# Learned estimates of DFT results for materials that may not exist

According to ML-DFT (LDA), the (112) V11Sn5 surface (P-4m2, tetragonal) has a surface formation energy of 2.05 J/m².

According to ML-r2SCAN+U, the (110) RbNi(SeO4)F surface (P-1, triclinic) has a VBM depth below vacuum of 6.90 eV.

At the ML-r2SCAN+rVV10 level, Hf4CuGe4 (C2/m, monoclinic) shows a G of 86 GPa.

According to ML-DFT-r2SCAN, the (0001) Mg3Sc2Sn3 surface (P63/mcm, hexagonal) has a vacuum work function of 3.38 eV.

At the ML-DFT-r2SCAN level, Zr3Ti3SiAs2 (P-62m, hexagonal) shows an estimated band-gap energy of 0.00 eV.

According to ML-DFT-r2SCAN, crystalline Hf3TaN4 on an amorphous ZrO2 substrate (remark: a learned potential made the glass) has an unrelaxed interfacial separation energy per unit area of 1.61 J/m².

According to ML-DFT-r2SCAN, the (0001) surface of Ba2Te3 (R-3) has a VBM depth below vacuum of 4.56 eV.

At the ML-DFT-r2SCAN level, the (112) HfWC2 surface (Pnma, orthorhombic) shows a vacuum work function of 4.26 eV.

At the ML-r2SCAN+rVV10 with HSE06 band edges level, a cubic ScN(100)/orthorhombic PdS2(001) stack shows a valence band offset (ScN relative to PdS2) of 0.41 eV.

At the ML-r2SCAN+rVV10 level, Zn7Sb3N2 (I4/mmm, tetragonal) shows a bulk elastic modulus of 86 GPa.

According to ML-r2SCAN+rVV10 with HSE06 band edges, the point defect C_Se in HgTeSe4 (C2/m, monoclinic) (under the most favorable growth conditions for the defect) (remark: further charges may be stable) has a formation energy with the Fermi level at midgap of 3.82 eV.

At the ML-r2SCAN, without spin-orbit coupling, over all directions level, BaMgSc4S8 (F-43m) shows a conduction-band effective mass of 0.67 m_0.